Estimated by a model fitted to DFT

Q: What does surrogate hybrid DFT (HSE06) give for zirconium on the silicon site neighboring platinum on the carbon site (ZrSi–PtC) in 4H-SiC in No. 186 (remark: shallow levels aren't counted)?
A: The donor level (+/0) above E<sub>v</sub> is 1.57 eV.